Machine-learning estimates, not calculations

| compound | symmetry | case | method | complex binding energy (Al_Ca[-1] + Cl_i[-1] → (Al_Ca–Cl_i)[-2], positive means attraction) [eV] |
|---|---|---|---|---|
| CaF2 | Fm-3m, #225 | Cl–Al complex (Cl_i–Al_Ca) | ML-estimated HSE06 | 0.45 |